Estimates from a network trained on simulations for possibly hypothetical materials (not first-principles results):

Calculations on orthorhombic Mg$_2$Ga$_2$O$_5$ [Pmma] (temperature: 300) with ML-r²SCAN yield a lattice contribution to the thermal conductivity at 300 K (directional average, single isotope per element, r2SCAN + BTE) of 16 W m-1 K-1. With ML-r²SCAN+rVV10, we obtain for tetragonal Be$_4$Si$_3$GeAs$_6$P$_2$ [I4/mmm] (at T = 300 K) a lattice thermal conductivity κ$_{pure}$ of isotopically pure material of 67 W m-1 K-1. With ML-r²SCAN+rVV10, we obtain for monoclinic Sr$_2$AgGaS$_4$ [P2$_1$/c] (at T = 300 K) a lattice thermal conductivity κ$_{pure}$ of isotopically pure material of 0.7 W m-1 K-1. Calculations on CaSiP2 [I-42d] (at 300 K) with ML-r²SCAN yield a lattice thermal conductivity κ$_{pure}$ of isotopically pure material of 2.2 W m-1 K-1. With ML-r²SCAN+rVV10, we obtain for tetragonal La$_2$YBi$_3$Se$_6$S$_{12}$ [I$\bar{4}$m2] (at T = 300 K) a lattice thermal conductivity κ$_{pure}$ of isotopically pure material of 0.8 W m-1 K-1. Calculations on Ba4OS3 [Pmn21] with ML-r²SCAN yield a lattice contribution to the thermal conductivity at 300 K (directional average, single isotope per element, r2SCAN + BTE) of 1.8 W m-1 K-1. Calculations on YICl2 [Cmcm] (temperature: 300) with ML-r²SCAN+rVV10 yield a lattice contribution to the thermal conductivity at 300 K (directional average, single isotope per element, r2SCAN + BTE) of 2.6 W m-1 K-1. With ML-r²SCAN+U, we obtain for orthorhombic SnVO$_4$ [Cmmm] (at T = 300 K) a lattice thermal conductivity κ$_{pure}$ of isotopically pure material of 20 W m-1 K-1. With ML-r²SCAN+rVV10, we obtain for cubic In$_3$GaP$_4$ [P$\bar{4}$3m] a lattice contribution to the thermal conductivity at 300 K (directional average, single isotope per element, r2SCAN + BTE) of 49 W m-1 K-1. With ML-r²SCAN, we obtain for triclinic Sr$_2$Ga$_6$CuP$_6$ [P$\bar{1}$] (at T = 300 K) a lattice thermal conductivity κ$_{pure}$ of isotopically pure material of 3 W m-1 K-1. Calculations on NiMnGe2O6 [P21/c] (at 300 K) with ML-r²SCAN+U yield a lattice thermal conductivity κ$_{pure}$ of isotopically pure material of 6 W m-1 K-1. Calculations on monoclinic Mg$_4$MnS$_5$ [C2/m] (at T = 300 K) with ML-r²SCAN yield a lattice thermal conductivity κ$_{pure}$ of isotopically pure material of 6 W m-1 K-1.